# Machine-learning estimates for known or invented materials (not calculations)

ML-r²SCAN+rVV10 with HSE06 band edges predicts that La on Hg's site in Hg2GeO4 (Fddd) (remark: further charges may be stable) has a (+/0) defect level above the top of the valence band of 2.3 eV. ML-r²SCAN+rVV10 gives the N-terminated Ti₃AlN(111) (antiperovskite type)/Pt(001) interface (remark: this method failed a lab check) a work of separation W_sep of 5.0 J/m². ML-r²SCAN gives Bi₂SnTi₈ (C2/m) an estimated energy gap of 0.0 eV. ML-HSE predicts that the Ir₄Sr₃Ba₃O₁₄(010) surface (Cm) (from the bulk band edges) has a valence band maximum below the vacuum level of 4.5 eV. ML-HSE06+SOC predicts that the interface of InP with CdMgS (Cd fraction 0.4375) on a (001) InP substrate (remark: this method failed a lab check) has a valence band offset ΔE_v (positive if lower in the second layer) of 1.3 eV. ML-HSE06+SOC gives the interface of AlSb with In₀.₅Ga₀.₅As₀.₈₇₅Sb₀.₁₂₅ on a (110) InAs₀.₅₆₂₅P₀.₄₃₇₅ substrate (remark: this method failed a lab check) a conduction band offset ΔE_c (positive if lower in the first layer) of -1.0 eV. ML-r²SCAN+rVV10 gives Te₃As₄ (P6₃/m) an estimated energy gap of 0.6 eV. ML-r²SCAN+rVV10 with HSE06 band edges gives cubic TaIr₃(111) deposited on cubic CdSe(100) (remark: this method failed a lab check) a barrier height Φ_Bn of 0.5 eV. ML-PBEsol+SOC predicts that SrCu2ZnGa (Imm2) has a bulk resistivity at room temperature of 19 μΩ·cm. ML-r²SCAN+rVV10 predicts that a neutral N vacancy in Fe2InN3 (P3m1) (N-rich) has a formation energy of 0.9 eV. ML-r²SCAN predicts that a-ZrO₂ with a largely disordered Cd metal gate (remark: a learned potential made the glass) has a work of separation with slabs frozen at the interface geometry of 0.5 J/m². ML-r²SCAN+rVV10 gives SiSb₂ (Cm) a rigidity modulus of 17 GPa. ML-r²SCAN gives the AuLa₄Te₃(116) surface (I4/mmm) a WF of 2.9 eV. ML-r²SCAN+rVV10 gives ZrO₂-doped Nb₂O₅ glass (18.2 mol% ZrO₂) (remark: a learned potential made the glass) an elastic modulus (E) of 70 GPa. ML-r²SCAN+rVV10 predicts that HgK₂O₂ (I4/mmm) has an estimated energy gap of 2.4 eV. ML-r²SCAN with hybrid band edges gives a-Ga₀.₆Sc₀.₄O₁.₈N₀.₂ deposited on 1L MoS₂ (remark: a learned potential made the glass; this method failed a lab check) an electron tunneling barrier of 1.4 eV. ML-HSE06+SOC predicts that the interface of GeSn (Sn fraction 0.125) with SiGe (Ge fraction 0.03125) on a (001) Si₀.₀₆₂₅Ge₀.₉₃₇₅ substrate (remark: this method failed a lab check) has a valence band offset ΔE_v (positive if lower in the second layer) of 0.8 eV. ML-r²SCAN+rVV10 gives the Mo-terminated Mo₃Si(001) (A15 type)/Cd(0001) interface (remark: this method failed a lab check) a work of separation W_sep of 2.2 J/m². ML-r²SCAN+rVV10 predicts that tetragonal La₂BiO₂(103) covered by hexagonal Mg(0001) (remark: this method failed a lab check) has a work of separation W_sep of 0.9 J/m². ML-r²SCAN predicts that Ru₂Si/Ga₂AsP(001) has a specific interfacial energy of 1.0 J/m². ML-r²SCAN+rVV10 gives monoclinic La₂SiO₅(010) covered by cubic Au(100) (remark: this method failed a lab check) a work of separation W_sep of 0.8 J/m². ML-DD-RSH-CAM gives the point defect N_{C} in GeC (P3m1) (remark: further charges may be stable) a (+/0) defect level above the top of the valence band of 2.7 eV. ML-r²SCAN with hybrid band edges gives amorphous Nb0.7Al0.3O2.2 on Ge (remark: a learned potential made the glass; this method failed a lab check) an electron tunneling barrier of 1.4 eV. ML-r²SCAN+rVV10 gives Os₂NaI₈ (P-1) a hole effective mass of 3.0 m_e.